Estimates, from a fitted model

Columns: ML-estimated band gap E_g [electronvolts]; ML-estimated Debye temperature θ_D [K]; ML-estimated formation enthalpy [eV/atom]; ML-estimated bulk modulus [GPa]; ML-estimated highest optical phonon frequency [cm^-1]
CsGe0.75HSi2.25O7: 6.5, 430, -2.6, 57, 1727
Cs$_{0.05}$Rb$_{0.95}$BaAsSe$_{4}$: 2.0, 150, -1.1, 18, 301
MnTl$_{2}$H$_{8}$O$_{4}$: 2.9, 210, -0.8, 26, 2718
Sn2Sb2TeS4: 1.0, 200, -0.36, 34, 280
SnNF: 2.6, 410, -1.1, 120, 753
SiC$_{0.9}$N$_{0.1}$: 2.8, 1000, -0.38, 210, 937
NiGaS: 0.79, 360, -0.61, 90, 362
La$_{2}$CoIr$_{0.97}$Si$_{0.03}$O$_{6}$ (P2$_{1}$/c, monoclinic): 0.29, 330, -2.5, 160, 645
Hf$_{4}$BO$_{8}$: 4.9, 450, -3.6, 210, 959
CaTeP$_{2}$O$_{6}$: 4.0, 350, -2.4, 46, 1121
BaLi$_{7}$VTe$_{6}$O$_{19}$: 3.2, 310, -1.8, 41, 859
Cs$_{0.0195}$I$_{2}$Ag$_{0.6305}$Bi$_{0.45}$: 1.6, 100, -0.38, 15, 149
La$_{3}$S$_{2}$NO: 2.5, 270, -2.7, 69, 531
LuGa$_{3}$Ba$_{2}$O$_{8}$: 4.7, 350, -2.9, 100, 787
EuTiMn$_{2}$SbO$_{7}$: 1.7, 420, -2.5, 120, 728
Ba$_{5}$NbB$_{3}$O$_{12}$ (Pnma, orthorhombic): 4.0, 320, -3.1, 65, 1311